crystal & functional & remark & dens. [g/cm³] \\
\hline
lanthanum aluminum tungsten titanium oxynitride glass (Al/(La+Al+W+Ti) = 0.17, W/(La+Al+W+Ti) = 0.11, Ti/(La+Al+W+Ti) = 0.09, N/(N+O) = 0.46) & ML-r2SCAN+rVV10 & a learned potential made the glass & 6.0 \\
Se₀.₅₈Sn₀.₁₉As₀.₁₅Ge₀.₀₈ glass & ML-r2SCAN+rVV10 & a learned potential made the glass & 4.9 \\
amorphous Au48Hf23Si18Zr11 oxynitride with 50% N & ML-r2SCAN+rVV10 & a learned potential made the glass & 8.4 \\
amorphous Si87Ni8Sr5 oxide & ML-r2SCAN+rVV10 & a learned potential made the glass & 2.5 \\
amorphous B91Ir9 oxide & ML-r2SCAN+rVV10 & a learned potential made the glass & 2.5 \\
zirconium hafnium oxynitride glass (Hf/(Zr+Hf) = 0.34, N/(N+O) = 0.43) & ML-r2SCAN+rVV10 & a learned potential made the glass & 7.1 \\
hafnium aluminum oxynitride glass (Al/(Hf+Al) = 0.2, N/(N+O) = 0.67) & ML-r2SCAN+rVV10 & a learned potential made the glass & 9.2 \\
amorphous Si21Sn11Se68 & ML-r2SCAN+rVV10 & a learned potential made the glass & 3.9 \\
amorphous Si61Fe39 oxynitride with 34% N & ML-r2SCAN+rVV10 & a learned potential made the glass & 3.4 \\
Te$_{43}$Ga$_{37}$Se$_{20}$ glass & ML-r2SCAN+rVV10 & a learned potential made the glass & 5.2 \\
Si₀.₆₇Nb₀.₂₄Al₀.₀₉O₂.₀₈ glass & ML-r2SCAN+rVV10 & a learned potential made the glass & 2.7 \\
Sb₀.₄₆Se₀.₃₃Hf₀.₁₈S₀.₀₃ glass & ML-r2SCAN+rVV10 & a learned potential made the glass & 6.8 \\
amorphous Si59La31Al10 oxynitride with 13% N & ML-r2SCAN+rVV10 & a learned potential made the glass & 4.0 \\
amorphous Si57Sc37B6 oxynitride with 12% N & ML-r2SCAN+rVV10 & a learned potential made the glass & 2.9 \\
amorphous Ge66Nb34 & ML-r2SCAN+rVV10 & a learned potential made the glass & 6.9 \\
Se₀.₆₃Si₀.₂₂Te₀.₁₅ glass & ML-r2SCAN+rVV10 & a learned potential made the glass & 3.9 \\
Ti₀.₈₁La₀.₁₉O₁.₉₁ glass & ML-r2SCAN+rVV10 & a learned potential made the glass & 4.5 \\
Zn₀.₆Sn₀.₂₁Al₀.₁₁W₀.₀₈O₁.₄₃ glass & ML-r2SCAN+rVV10 & a learned potential made the glass & 5.9 \\
B₀.₄₉W₀.₃₄Si₀.₁₇ glass & ML-r²SCAN & a learned potential made the glass & 10.9 \\
amorphous Ta52B37P11 oxide & ML-r2SCAN+rVV10 & a learned potential made the glass & 5.3 \\
silicon barium zirconium oxynitride glass (Ba/(Si+Ba+Zr) = 0.24, Zr/(Si+Ba+Zr) = 0.1, N/(N+O) = 0.22) & ML-r2SCAN+rVV10 & a learned potential made the glass & 3.7 \\
amorphous Zn35B31Si21In13 oxide & ML-r2SCAN+rVV10 & a learned potential made the glass & 4.0 \\
amorphous Si59Al28P13 oxide & ML-r2SCAN+rVV10 & a learned potential made the glass & 2.3 \\
Al₀.₈₆Ta₀.₁₄ glass & ML-r²SCAN & a learned potential made the glass & 5.2 \\